# Approximate values from a learned model (not first-principles results)

1. Ga4 Ni5 Y2 in Fmmm, Y and Ni on each other's sites, charge: 0: ML-DFT-r2SCAN energy to exchange two nearby atoms 2.83 eV
2. Ac12OsO20 in I23: ML-r²SCAN, without spin-orbit coupling, over all directions mean electron effective mass 6.6 electron masses